Neither calculated nor measured, every value below is a machine-learned model's estimate of what the named method would find. Some random noise has been added.

Estimated r2SCAN+rVV10 predicts the relaxed work of separation (impurity left on the energetically preferred surface) for a film of NiAl(110) on Y-terminated YB2(11-21) (aluminium diboride structure) with 5.6 O atoms per square nanometre at the interface (remark: this method has passed no lab check, and failed one on pairs that react) to be 0.71 J m-2.
The estimated r2SCAN number for the segregation energy (minimum dopant energy over interface sites minus its energy within the semiconductor) of a single Na interstitial located at the Si(111)/Ta3Sn boundary (remark: an idealized interface) is -1.4 eV.
What does estimated r2SCAN give for the film-substrate work of separation (including relaxation, with the impurity remaining on the surface where it is more stable) of Cu(111) on B-terminated TaB2(0001) (aluminium diboride structure) with Cr at a coverage of 0.62 ML where the two meet (remark: not checked against measurements)? 3.2 J m-2.
Within the estimated r2SCAN+rVV10 approximation, the relaxed adhesion energy (work per area to split the interface, minimized over which surface keeps the impurity) for MgO(110) (rock salt structure) coated with Pt(111), with an amount of H equivalent to 2/3 ML at the boundary (remark: this method failed a lab check: a work of adhesion's change between two substrates) takes the value 1.9 J m-2.
With the estimated r2SCAN functional, the interfacial segregation energy for one N atom in place of a host Si atom placed at the ZrSi (FeB type)-on-Si(110) interface (remark: an idealized interface) works out to about -2.0 eV.
Within estimated HSE06, the binding energy (energy cost of separating the pair) for neutral pair from neutral constituents for In on Ge's site next to interstitial Na in diamond-cubic Ge (Fd-3m) comes to 1.27 eV.
At the estimated r2SCAN+rVV10 level, the work of separation (relaxed separated slabs minus the joined interface, per unit area, with the impurity on its preferred side) for a film of Rh(001) on LaPO4(010) (monazite structure) with 2.3 atoms/nm² of N at the interface (remark: this method failed a lab check: a work of adhesion's change between two substrates) is about 0.6 J m-2.
Next is interstitial Hf next to interstitial Na in bixbyite In2O3 (Ia-3), where estimated HSE06 puts the complex binding energy (> 0 is attractive) for neutral defects at -0.7 eV.
The estimated HSE06 binding energy (positive if they attract) (between neutral defects) for the (Ptᵢ–In_Zr) defect complex in monoclinic ZrO₂ is 4.43 eV.
Property: association energy (neutral pair from neutral constituents, positive if bound); system: a Fe dopant on an Al site neighboring a vanadium dopant on an Al site in zinc-blende AlAs; estimated HSE06 value: 0.58 eV.
Within the estimated r2SCAN approximation, the segregation energy (minimum dopant energy over interface sites minus its energy within the semiconductor) for one N atom in an interstitial position at the interface between Pd2Ge and Ge(111) (remark: an idealized interface) takes the value -1.40 eV.
The estimated r2SCAN number for the dopant segregation energy (best interface site relative to the semiconductor interior, negative if the interface is preferred) of substitutional As at the boundary between SiGe(001) and a film of Pd2Ge (remark: an idealized interface) is -0.9 eV.
The value we adopt for the estimated HSE06 association energy (positive means attraction) for neutral defects of H on Si's site next to Mn on Si's site in zinc-blende SiGe (F-43m, an ordered alloy) is 0.9 eV.
For reference, the estimated HSE06 binding energy (positive if they attract) (between neutral defects) for interstitial Cr next to interstitial H in diamond-cubic Ge (Fd-3m) is about 1.97 eV.
The association energy (neutral pair from neutral constituents, > 0 is attractive) for Cl on O's site next to Nb on Ge's site in alpha-quartz GeO2 (P3121), according to estimated HSE06, is 0.9 eV.
